# Learned estimates of DFT results for real and hypothetical materials

| Compound | Functional | Remark | Formation energy [eV per atom] |
|---|---|---|---|
| non-crystalline SiTaScON (23.7 at.% Si, 6.4 at.% Ta, 3.7 at.% Sc, 60.2 at.% O and 6 at.% N) | ML-r2SCAN | a learned potential made the glass | -2.79 |